Estimates for ideal, clean interfaces

We ran estimated r²SCAN+rVV10 on cubic Laves phase HfMo2(110) grown on rhombohedral SrCN2(01-12) (remark: this method failed a lab check: work of separation) and found that its ideal work of separation (W_sep) is 1.44 J m⁻². When body-centered tetragonal In(101) grown on orthorhombic Ba2ZnBi2(110) is calculated with estimated r²SCAN+rVV10 (remark: this method failed a lab check: work of separation), the ideal work of separation (W_sep) is 0.81 J m⁻². We ran estimated r²SCAN+rVV10 on hexagonal NdGa2(0001) grown on cubic YB12(100) and found that its ideal work of separation (W_sep) is 3.11 J m⁻². When P63/mmc NiAs(10-10) on Pmmn Cu3Al(100) is calculated with estimated r²SCAN+rVV10, the ideal work of separation (W_sep) is 1.97 J m⁻². When trigonal CaMg2Bi2(0001) grown on rhombohedral SbI3(01-12) is calculated with estimated r²SCAN+rVV10, the ideal work of separation (W_sep) is 0.56 J m⁻². We ran estimated r²SCAN+rVV10 on Pnma PdGe(011) on C2/c SrGeO3(11-1) (remark: this method failed a lab check: work of separation) and found that its ideal work of separation (W_sep) is 0.63 J m⁻². When Fm-3m Co2FeAl(111) on I41md NbAs(103) is calculated with estimated r²SCAN+rVV10, the ideal work of separation (W_sep) is 3.24 J m⁻². When orthorhombic HfSi(110) grown on hexagonal Tm(0001) is calculated with estimated r²SCAN+rVV10, the ideal work of separation (W_sep) is 2.88 J m⁻². When bcc Cr(100) grown on monoclinic Co2Al9(001) is calculated with estimated r²SCAN+rVV10, the ideal work of separation (W_sep) is 3.2 J m⁻². We ran estimated r²SCAN+rVV10 on Ce(001)/Pd-terminated delafossite-type PdCoO2(0001) (remark: this method has passed no lab check, and failed one on pairs that react) and found that its separation work is 4.87 J m⁻². We ran estimated r²SCAN+rVV10 on C2/m TiO(20-1) on Fm-3m NbN(100) and found that its ideal work of separation (W_sep) is 1.62 J m⁻². We ran estimated r²SCAN+rVV10 on trigonal CaMg2As2(0001) grown on cubic ZnS(110) and found that its ideal work of separation (W_sep) is 0.77 J m⁻². We ran estimated r²SCAN+rVV10 on kagome CoSn(0001) grown on rhombohedral Bi(0001) and found that its ideal work of separation (W_sep) is 1.39 J m⁻². When hexagonal YCu5(10-10) grown on hexagonal Hf2S(0001) is calculated with estimated r²SCAN+rVV10, the ideal work of separation (W_sep) is 3.62 J m⁻². When TiAl(101)/scheelite-type HfGeO4(001) is calculated with estimated r²SCAN+rVV10 (remark: this method failed a lab check: a work of adhesion's change between two substrates), the separation work is 2.82 J m⁻². We ran estimated r²SCAN+rVV10 on fcc Pt(110) grown on cubic TaN(100) and found that its ideal work of separation (W_sep) is 3.83 J m⁻².